A fitted model's guesses:

We ran ML-r²SCAN+rVV10 on the Ba(110)/calcite-type MgCO3(10−14) interface (remark: this method failed a lab check) and found that its work of separation is 0.66 J/m^2. We ran ML-HSE06 + spin-orbit coupling on the junction between SiGe (Ge fraction 0.875) and Si0.25Ge0.6875Sn0.0625, pseudomorphic on Ge(001) (remark: this method failed a lab check) and found that its VBO (Si0.125Ge0.875 relative to Si0.25Ge0.6875Sn0.0625) is 0.02 eV. When interstitial H in Ag2In2Te3S [C2] is calculated with ML-HSE (remark: further charges may be stable), the (0/+1) thermodynamic transition level above the valence band edge is 1.05 eV. When the (100) facet of AlInS3 [C2/c, No. 15] is calculated with ML-r²SCAN, the surface energy γ is 0.26 J/m^2. We ran ML-r²SCAN on amorphous SiO2/HfO2 with a mixed-oxide dipole layer (50% P, 50% In) (remark: a learned potential made the glass; this method failed a lab check; the HfO2 is largely crystalline) and found that its threshold voltage shift is -0.263 V. We ran ML-r²SCAN on the (150) facet of ordered Mg0.9375Zn0.0625S [Cmm2, No. 35] and found that its valence band maximum below the vacuum level is 6.45 eV. When the RbLaS2(10-11) [R-3m]/PbZrO3(100) [Pbam] heterointerface is calculated with ML-r²SCAN+rVV10 with HSE06 band edges, the VBO (RbLaS2 relative to PbZrO3) is -0.17 eV. When Ir9In3Zn3Sc [P3m1, No. 156] is calculated with ML-r²SCAN, the plasma frequency is 4.34 eV. When In5Ba2As5 [Pnma, No. 62] is calculated with ML-r²SCAN+rVV10, the formation energy is -0.72 eV atom⁻¹. We ran ML-HSE on LiTlMnBr6 [P312] and found that its predicted band gap is 1.04 eV. We ran ML-r²SCAN on Ga2Pd9Mg [P4mm, No. 99] and found that its G is 44.7 GPa. When RbAsH2 [Pmmn, No. 59] is calculated with ML-r²SCAN, the effective hole mass is 0.80 m_0. When the As_Co–Co_As double antisite in ordered CoSb0.75As0.25 [Pmm2, No. 25] (charge: 0) is calculated with ML-r²SCAN, the energy required to interchange two atoms on nearby lattice sites is 3.26 eV. When CdMnTe2 [P3m1, No. 156] is calculated with ML-r²SCAN (remark: without LO-TO splitting), the highest phonon wavenumber at q = 0 (without LO–TO splitting) is 185 1/cm. We ran ML-r²SCAN on Bi2GdO4At [P4/mmm, No. 123] and found that its effective hole mass is 0.66 m_0. When Na2CuAuO4 [P2/m] is calculated with ML-r²SCAN+U+rVV10 (remark: without LO-TO splitting), the highest phonon wavenumber at q = 0 (without LO–TO splitting) is 606 1/cm. We ran ML-HSE06 + spin-orbit coupling on InAs0.375P0.625/AlAs0.125Sb0.875 on AlSb(001) (remark: this method failed a lab check) and found that its CBO (AlAs0.125Sb0.875 relative to InAs0.375P0.625) is 1.10 eV. We ran ML-r²SCAN on Rb2Pb2S2O7 [P-3m1] and found that its electron effective mass m* is 0.71 m_0. We ran ML-r²SCAN with HSE06 band edges on YGa2 on AlP(001) (remark: this method failed a lab check) and found that its n-type barrier height is 0.37 eV. When Sr2ScO3Cl [P4/nmm] is calculated with ML-r²SCAN and HSE06, the static dielectric constant κ is 18.1. When Ba3Li3InP3HS14 [I41/acd] (at 300 K) is calculated with ML-r²SCAN, the phonon thermal conductivity of the isotopically pure crystal is 0.72 W/(m·K). We ran ML-r²SCAN+rVV10 on the (11-20) facet of Ag3Li3Si [P63/m, No. 176] and found that its work function Φ is 3.36 eV. We ran ML-r²SCAN+rVV10 on GaSb(110) [F-43m]/MgO(100) [Fm-3m] (remark: this method failed a lab check) and found that its work of separation is 0.29 J/m^2. We ran ML-r²SCAN+rVV10 on bilayer LuPS4 (remark: this method failed a lab check) and found that its work of separation is 0.228 J/m^2. When a-Si–La–Al–O–N (35 at.% Si, 3.3 at.% La, 2.4 at.% Al, 20.8 at.% O and 38.5 at.% N) is calculated with ML-r²SCAN+rVV10 (remark: a learned potential made the glass), the elastic modulus is 175 GPa. When a dilute solid solution of manganese in tungsten [Im-3m, No. 229] is calculated with ML-r²SCAN, the heat of solution with respect to the pure elemental solute is 0.63 eV. When a lanthanum dopant on a phosphorus site in Cd21DyP19 [P4/mmm, No. 123] is calculated with ML-HSE (remark: further charges may be stable; 4f levels left out), the (0/+1) thermodynamic transition level above the valence band edge is 0.60 eV. When a-B20.1Hf11.1P4.7O64.1 is calculated with ML-r²SCAN+rVV10 (remark: a learned potential made the glass), the density (d) is 4.39 g/cm3. We ran ML-r²SCAN+rVV10 on amorphous Sb57Pb22La13Al8 oxynitride with 42% N (remark: a learned potential made the glass) and found that its density (d) is 6.27 g/cm3. We ran ML-r²SCAN+rVV10 on sodium tantalum chloride [P21/c, No. 14] and found that its compression modulus is 15.5 GPa. We ran ML-r²SCAN+rVV10 on Zn8WLi7 [Fm-3m, No. 225] and found that its G is 31.2 GPa. We ran ML-r²SCAN on a neutral vacancy on the zirconium sublattice in Ni2ZrMg [P4/mmm, No. 123] (Zr-rich) and found that its formation energy is 2.53 eV.